Throughout this document, values are a machine-learned model's estimates of what the named functional would produce, not calculations or measurements. Some random noise has been added.

In the case of the complex formed by a substitutional niobium impurity at the gallium site and a substitutional sulfur impurity at the oxygen site (Nb_Ga–S_O) in beta-Ga2O3 (C2/m), the complex binding energy for neutral pair from neutral constituents (energy released on pairing) from ML-estimated HSE06 is -1.1 eV.
The ML-estimated HSE06 data give the association energy (neutral defects, positive means attraction) for the (Crᵢ + Ptᵢ) complex in cubic In₂O₃ as about 2.33 eV.
Evaluating the segregation energy per dopant atom for germanium on the Si sublattice located at the Si(110)/Cu3Se2 (relaxed from COD 9009856) boundary (remark: an idealized interface) with ML-estimated r²SCAN gives 0.1 eV.
As for NiAl(110) on WB(112) with a sheet density of 1.1e15 fluorine atoms per cm² between them (remark: this method has passed no lab check, and failed one on pairs that react), the relaxed separation work with ML-estimated r²SCAN+rVV10 comes out at 1.1 J m-2.
With ML-estimated r²SCAN, the segregation energy per dopant atom for an extra sulfur atom between lattice sites placed at the TaPt3-on-Si(110) interface (remark: an idealized interface) is -1.74 eV.
The predicted work of separation for the Ru(0001)-on-corundum-structured In2O3(0001) interface carrying 3.8 atoms of boron per square nanometre (remark: this method failed a lab check: a work of adhesion's change between two substrates), using ML-estimated r²SCAN+rVV10, is 2.3 J m-2.
The ML-estimated r²SCAN data give the interfacial dopant segregation energy for Nb3Ge (A15) on Ge(110) with interstitial sulfur at the interface (remark: an idealized interface) as -1.82 eV.
The value we adopt for the ML-estimated HSE06 binding energy of the complex (neutral pair from neutral constituents, positive if bound) of a defect pair of a vanadium atom occupying a Ga lattice site and an As atom occupying a Ga lattice site in monoclinic Ga2O3 is 0.61 eV.
